{"compound": "a-HfO2 covered by InRu", "method": "ML-r2SCAN meta-GGA", "remark": "a learned potential made the glass; this method failed a lab check", "effective metal work function [eV]": 3.93}
{"compound": "BaBF5", "space_group": "Amm2, #38", "method": "ML-r2SCAN meta-GGA", "hole effective mass mp* [m_0]": 8.5}
{"compound": "monolayer PdS2 on ZrTe2", "method": "ML-r2SCAN+rVV10", "unrelaxed work of adhesion [J/m²]": 0.26}
{"compound": "Pd5AgNb4", "space_group": "P4/mmm, #123", "method": "ML-r2SCAN meta-GGA", "elastic shear modulus [GPa]": 73}
{"compound": "KTaO3/LaAl0.5Y0.5O3 on KTaO3(001)", "method": "an ML model of a dielectric-dependent hybrid + spin-orbit coupling", "remark": "this method failed a lab check", "conduction band lineup (LaAl0.5Y0.5O3 measured from KTaO3) [eV]": 3.01}
{"compound": "amorphous 33.8Al2O3–59.2SiO2–7Na2O (mol%)", "method": "ML-r2SCAN+rVV10", "remark": "a learned potential made the glass", "formation energy [eV/atom]": -3.04}
{"compound": "GaRh2Dy2(010) surface", "space_group": "C2/c, #15", "method": "ML-r2SCAN meta-GGA", "work function [eV]": 3.54}
{"compound": "NiCu2Ba2O2S2(105) surface", "space_group": "I4/mmm, #139", "system": "from the bulk band edges", "method": "ML-r2SCAN meta-GGA", "IP [eV]": 3.46}
{"compound": "Sr2NO6H3", "space_group": "P-62m, #189", "system": "substitutional scandium impurity at the strontium site (Sc(Sr))", "method": "ML-DD-RSH-CAM", "remark": "further charges may be stable", "trap level Et − Ev (0/−) [eV]": 6.27}
{"compound": "YHfMg2As2Pd2", "space_group": "P4/mmm, #123", "method": "ML-DFT (PBEsol)", "ΔEf [eV/atom]": -0.82}
{"compound": "Ta3Sb deposited on InAlP2(110)", "method": "ML-r2SCAN with HSE06 band edges", "remark": "this method failed a lab check", "n-type Schottky barrier height [eV]": 1.05}
{"compound": "Cr6O(130) surface", "space_group": "P222_1, #17", "method": "ML-r2SCAN meta-GGA", "work function [eV]": 4.03}
{"compound": "NaSbS2", "space_group": "C2/c, #15", "system": "antimony interstitial (Sb(i))", "method": "ML-r2SCAN with HSE06 band edges", "remark": "further charges may be stable", "trap level Et − Ev (+/0) [eV]": 0.49}
{"compound": "Sn2Na3GeP3", "space_group": "Cm, #8", "method": "ML-r2SCAN+rVV10", "average electron effective mass [m_0]": 0.33}
{"compound": "Sr3Ni5Ge", "space_group": "P4/nmm", "system": "(001) surface", "method": "ML-r2SCAN meta-GGA", "surface formation energy [J/m²]": 0.34}
{"compound": "SnSr2GeN(10-1) surface", "space_group": "P2_1/m, #11", "method": "ML-r2SCAN meta-GGA", "surface formation energy [J/m²]": 0.57}
{"compound": "Sr3CaTa2O9", "space_group": "P21/c", "method": "ML-r2SCAN meta-GGA", "elastic shear modulus [GPa]": 72}
{"compound": "Sn2Al3AuY3", "space_group": "P-62m, #189", "method": "ML-r2SCAN meta-GGA", "estimated E_gap [eV]": 0.00}
{"compound": "1L MoSi2N4 in contact with Co(0001)", "method": "ML-r2SCAN+rVV10", "unrelaxed work of adhesion [J/m²]": 0.46}
{"compound": "amorphous H65Si18C10N7 at 2.406 g/cm³", "method": "ML-r2SCAN meta-GGA", "remark": "a learned potential made the glass", "dielectric constant κ (static)": 7.6}
{"compound": "I4/mmm Ba4Sb2O(001)/Fm-3m NaCl(100) interface", "method": "ML-r2SCAN+rVV10", "remark": "this method failed a lab check", "work of separation (WoS) [J/m²]": 0.40}
{"compound": "Hf3GaN", "space_group": "P63/mmc", "method": "ML-r2SCAN meta-GGA", "ħω_p [eV]": 3.26}
{"compound": "Sr2CaSn3Mo3O15", "space_group": "Pc", "system": "neutral Sn vacancy, Sn-rich", "method": "ML-r2SCAN+U", "formation energy [eV]": 2.17}
{"compound": "amorphous Ge13In12Te48Se27", "method": "ML-r2SCAN+rVV10", "remark": "a learned potential made the glass", "formation energy [eV/atom]": -0.13}